Estimates for ideal, clean interfaces

Task: estimate the ML-predicted r2SCAN+rVV10 result for ErSb (100)/LaCd (110).
Answer: ideal work of separation (W_sep) 1.44 J m⁻²